crystal	space group	theory	remark	result
GaAs channel with an AlO0.33N0.78 dielectric	-	ML-r2SCAN with hybrid band edges	a learned potential made the glass; this method failed a lab check	electron barrier 1.33 eV
amorphous Al0.57Si0.28Y0.15O1.64	-	ML-DFT-r2SCAN	a learned potential made the glass	formation energy -3.17 eV/atom
hexagonal Ta2CAs (0001) surface	P63/mmc	ML-RPBE	-	adsorption energy of CO by RPBE -1.33 eV
HgZnSe (Hg fraction 0.3125)/Zn0.4375Cd0.1875Mg0.375S0.375Se0.625, coherently strained to (001)-oriented InP	-	ML-HSE06+SOC	this method failed a lab check	electron barrier from the first layer into the second 0.77 eV
ML MoS2 channel with a MgZrO3 dielectric	-	ML-r2SCAN with hybrid band edges	a learned potential made the glass; this method failed a lab check	electron barrier 2.79 eV
Al2O3 with a Nb3W metal gate	-	ML-DFT-r2SCAN	a learned potential made the glass	unrelaxed work of separation 2.82 J/m²
amorphous Si0.78Ca0.22O1.78	-	ML-r2SCAN+rVV10	a learned potential made the glass	density 2.47 g/cm³
tetragonal Fr3TlTiO2F4	I4mm	ML-DFT-r2SCAN	-	electronic permittivity by r2SCAN 3.22